ML-DFT-r2SCAN gives Ti₁₁SiNi₅Sn₂W in #160 a ħω_p of 1.38 eV.